# Predictions of a model fitted to DFT for materials that may not exist (not simulated directly)

NH4Na2Tl3Ca2InAlF14 (space group P1, triclinic) by ML-r2SCAN → clamped-ion permittivity ε∞ computed with the r2SCAN functional 2.64
Ba4TlIrO8 (space group Cmmm, orthorhombic) by ML-HSE06 → high-frequency dielectric constant 4.74
BaVF5 (space group C2/c, monoclinic) by ML-HSE06 → high-frequency dielectric constant 2.17
BaLaHf4F21 (space group C2/m, monoclinic) by ML-r2SCAN → high-frequency dielectric constant 2.38
Ni2(TeO3)Cl2 (space group P2_1/m, monoclinic) by ML-HSE06 → high-frequency dielectric constant 3.89
Li2ZrSe2S (space group Immm, orthorhombic) by ML-HSE06 → high-frequency dielectric constant 7.68
MgHgHf2O6 (space group C2/c, monoclinic) by ML-r2SCAN → clamped-ion permittivity ε∞ computed with the r2SCAN functional 4.11
CaCdSe2 (space group R-3m, rhombohedral) by ML-r2SCAN and r2SCAN+rVV10 → high-frequency dielectric constant 6.60
Ga4Al3Ge14P7 (space group Pmm2, orthorhombic) by ML-r2SCAN → clamped-ion permittivity ε∞ computed with the r2SCAN functional 12.1
Ac2Si3O3N4 (space group P4, tetragonal) by ML-HSE06, on the structure from r2SCAN → electronic contribution to the relative permittivity at the HSE06 level 4.08
Ba4Te2SeS (space group P2/m, monoclinic) by ML-r2SCAN and r2SCAN+rVV10 → high-frequency dielectric constant 5.06
Ba7LiCd7Br14F15 (space group C2/c) by ML-HSE06, on the structure from r2SCAN → electronic contribution to the relative permittivity at the HSE06 level 3.08
AgLi3Be2F8 (space group Ima2, orthorhombic) by ML-r2SCAN → high-frequency dielectric constant 2.07
Cd(BrO3)F (space group P2_12_12_1, orthorhombic) by ML-HSE06 → high-frequency dielectric constant 2.88
Bi3Mn2Sb3O14 (space group P2_13, cubic) by ML-r2SCAN+U and HSE06 → high-frequency dielectric constant 4.48
CaY2Te4 (space group I-42d, tetragonal) by ML-HSE06 → high-frequency dielectric constant 9.4